Estimates, from a fitted model

Table. ML-estimated hardness [GPa].
Co1.72Cr0.28FeSi: 7.4
DyMn2B2: 8.1
Pr2Ge4O7: 5.5
MoFeNi: 5.2
V7P: 8.9
ZnN: 6.3
Ta0.4Nb0.6C: 16.3
MgIr4In9Sn3 (#204): 4.83
ZrZnN2: 11.1
Te0.7S0.3: 0.92
LiYSe2O6: 3.42
Zr3Ge2Sn (#194): 5.5
ErB2Pt2C: 9.1
Ta0.67Re0.33 (#229): 5.3
CaCo2Sb: 4.86
SrSmKS3: 1.90
CeC: 6.7
Nb2As: 8.3
TbAlSn: 3.22
VBi: 2.13
As3AlPt3W6: 8.3